At the ML-r²SCAN+rVV10 level, the In(001)/Au(100) interface shows a contact potential V<sub>c</sub> of -1.12 eV.
At the ML-r2SCAN meta-GGA level, Ag<sub>2</sub>O (Pn-3m, no. 224) shows a CB1–CB2 separation of 1.97 eV.
At the ML-r2SCAN meta-GGA level, Cu5Si (Cmcm) shows an interband contribution to ε<sub>2</sub> at 5 eV of 6.87.
At the ML-r²SCAN with HSE06's shift level, amorphous Hf<sub>0.38</sub>La<sub>0.37</sub>Al<sub>0.25</sub>O<sub>1.69</sub> (remark: a learned potential made the glass; this method failed a lab check) shows a refractive index (633 nm) of 1.984.